Surrogate-model predictions

Crystal  Symmetry  System  Theory  Result
4H-silicon carbide  No. 186  Be-Ga pair (Be_i–Ga_Si)  ML-DFT-HSE06  binding energy (positive if they attract) (Ga_Si(-1) + Be_i(0) → Ga_Si–Be_i(-1)) 0.17 eV
m-hafnia  -  Sc-B pair (Sc_Hf–B_Hf)  estimated DFT-HSE06  binding energy (positive if they attract) (B_Hf(-1) + Sc_Hf(-1) → B_Hf–Sc_Hf(-2)) 0.01 eV
monoclinic zirconium dioxide  -  Mg-In pair (Mg_Zr–In_Zr)  surrogate DFT-HSE06  binding energy (positive if they attract) (In_Zr(-1) + Mg_Zr(-2) → In_Zr–Mg_Zr(-3)) -0.26 eV